orthorhombic Pd3Mn2 intermetallic in Cmmm, (100) slab; ML-DFT (r2SCAN); surface energy 1.75 J/m²
rhombohedral iron germanide Fe7Ge4(11-20) slab in R-3m; ML-DFT (r2SCAN); surface energy 1.38 J/m²
Sc2SSe2 in Immm, (001) surface; ML-r2SCAN+rVV10; surface energy 0.56 J/m²
CaBAlTiO6 in P1, (-211) surface; ML-DFT (r2SCAN); surface energy 1.11 J/m²
tetragonal chromium iron germanide CrFe2Ge(112) slab in P4/mmm; ML-DFT (r2SCAN); surface energy 1.66 J/m²
trigonal gallium vanadate (GaVO4) in P3_121, (01-11) slab; ML-DFT (r2SCAN); surface energy 0.67 J/m²
tetragonal Ca2La2Ir intermetallic in P4/mmm, (102) slab; ML-DFT (r2SCAN); surface energy 0.64 J/m²
AgTlSe2 in R-3m, (10-17) surface; ML-DFT (r2SCAN); surface energy 0.30 J/m²
Ra8In4Sn3Bi in Pm-3m, (221) surface; ML-DFT (PBEsol); surface energy 0.48 J/m²
tetragonal hafnium niobium silicide HfNb2Si(110) slab in P4_2/n; ML-DFT (r2SCAN); surface energy 2.11 J/m²
hexagonal Co9Ni3Te4S8(11-20) slab in P-6m2; ML-r2SCAN+rVV10; surface energy 0.99 J/m²
Sc3Zr2Co4Pd6La5 in I-4m2, (114) surface; ML-DFT (r2SCAN); surface energy 1.19 J/m²
trigonal Ca4VAsO9(10-10) slab in P31c; ML-r2SCAN+U; surface energy 0.87 J/m²
monoclinic thallium chromium telluride Tl2Cr3Te6(31-2) slab in C2/m; ML-DFT (r2SCAN); surface energy 0.27 J/m²
orthorhombic Ti9Nb9Mg17In37 intermetallic in Immm, (110) slab; ML-DFT (r2SCAN); surface energy 0.99 J/m²
Sr2H3Br in P-3m1, (0001) surface; ML-DFT (r2SCAN); surface energy 0.42 J/m²